Ti₈CrGe₂(103) surface (space group No. 71)
functional: ML-r2SCAN
workfunction: 3.78 eV

NbPt₄In₃(100) surface (space group No. 139)
functional: ML-r2SCAN
workfunction: 4.60 eV

KTi3Pd5 (space group P6/mmm), (10-10) surface
functional: ML-r2SCAN+rVV10
workfunction: 2.98 eV

Mn3RhSi4 (space group P42/mnm), (110) surface
functional: ML-r2SCAN
workfunction: 4.70 eV

U2VC2 (space group C2/m), (20-1) surface
functional: ML-r2SCAN
workfunction: 2.81 eV

Ti₄AlPN₂(101̄0) surface (space group No. 187)
functional: ML-r2SCAN+rVV10
workfunction: 3.90 eV

Th₄AuGe₃(011̄5) surface (space group No. 166)
functional: ML-r2SCAN+rVV10
workfunction: 3.45 eV

Y₂In(101) surface (space group No. 140)
functional: ML-r2SCAN
workfunction: 3.19 eV

LiFeCoSi(110) surface (space group No. 216)
functional: ML-r2SCAN
workfunction: 3.54 eV

CaSnS₆(113) surface (space group No. 123)
functional: ML-r2SCAN
workfunction: 5.15 eV

V₂H(100) surface (space group No. 58)
functional: ML-r2SCAN
workfunction: 4.57 eV

Ba₇Ca₄₂Ta₅Ti₂Ga₇(001) surface (space group No. 10)
functional: ML-r2SCAN
workfunction: 2.61 eV